Wherever a method is named below, the value is a machine-learned estimate of what it would give, not a calculation or measurement. Some random noise has been added.

Using surrogate r2SCAN meta-GGA, we find that the segregation energy (best interface site versus semiconductor bulk, negative values favour pile-up) for magnesium on the Si sublattice at the buried interface of Pt2Ge (Fe2P type)-covered Si(111) (remark: an idealized interface) is about -3.36 eV.
Surrogate r2SCAN meta-GGA puts the solute segregation energy (energy with the dopant at its preferred interface site less that with it in the semiconductor) for the C_Si substitutional defect at the interface between PtIn2 (relaxed from COD 9009697) and Si(111) (remark: an idealized interface) at -0.9 eV.
Evaluating the dopant segregation energy for an interstitial niobium atom at an interface site in the GdSi/Ge(110) stack (remark: an idealized interface) with surrogate r2SCAN meta-GGA gives about -4.4 eV.
For boron at an interstitial site at the buried interface of SrGe-covered Si(110) (remark: an idealized interface), we find the surrogate r2SCAN meta-GGA dopant segregation energy (positive if the dopant prefers the semiconductor interior to every interface site) to be about -3.1 eV.
Result for tin occupying one Si site at the plane of contact between a-Sc0.9Hf0.1O1.55 and Si(100) (remark: an idealized interface; a learned potential made the glass), surrogate r2SCAN meta-GGA level, best-site segregation energy (interface minus semiconductor interior): -0.43 eV.
Evaluating the segregation energy (energy change on moving the dopant from inside the semiconductor to its most stable interface site) for an extra fluorine atom between lattice sites at the junction of Au3Cu and Si(100) (remark: an idealized interface) with surrogate r2SCAN meta-GGA gives about -0.37 eV.
The surrogate r2SCAN meta-GGA value of the dopant segregation energy for tellurium on a host lattice site at the Ti5Ge3 (Mn5Si3 type)/SiGe(110) interface (remark: an idealized interface) is -1.9 eV.
Our surrogate r2SCAN meta-GGA estimate of the bulk-to-interface transfer energy (dopant energy at the best interface site minus that in the semiconductor) for a single sulfur atom replacing Ge where LaGe (relaxed from COD 7222537) meets Ge(110) (remark: an idealized interface) is -3.8 eV.
If surrogate r2SCAN meta-GGA is used for a substitutional gallium atom in the interfacial region of a-Tb2O3/Si(100) (remark: an idealized interface; a learned potential made the glass), the resulting bulk-to-interface transfer energy (dopant energy at the best interface site minus that in the semiconductor) is -0.3 eV.
The table lists the surrogate r2SCAN meta-GGA interface segregation energy (lowest-energy interface site minus semiconductor bulk site) for an extra cobalt atom between lattice sites at the buried interface of NbAu2-covered Si(100) (remark: an idealized interface) as -1.1 eV.
The entry for antimony on the Si sublattice placed at the Nb3Rh-on-SiGe(110) interface (remark: an idealized interface) records the surrogate r2SCAN meta-GGA interface segregation energy as -1.32 eV.
